Estimates from a network trained on simulations for materials that may not exist (not simulated directly).

* YB2–GaN(000-1) interface: ML-r2SCAN with HSE06 band edges (remark: this method failed a lab check) n-SBH -0.28 eV
* BiSbS3 [C2/m, #12]: ML-DFT-r2SCAN estimated band gap 1.20 eV